Properties predicted by machine learning for known or invented materials:

Calculations on a cubic KNiF3(100)/trigonal Sb2Te(0001) junction with ML-r2SCAN+rVV10 (remark: this method failed a lab check) yield a work of separation of 0.49 J/m².

With ML-r2SCAN+rVV10, we obtain for Immm LiC(011) on Pm-3m Mg3NF3(100) (remark: this method failed a lab check) a work of separation of 0.80 J/m².